Surrogate-model predictions

When a Sn substitutional on Zr adjacent to a Cl substitutional on O in monoclinic ZrO<sub>2</sub> (P2<sub>1</sub>/c) is calculated with ML-HSE06, the pair binding energy for Fermi level at the conduction band minimum (> 0 is attractive) is 0.41 eV.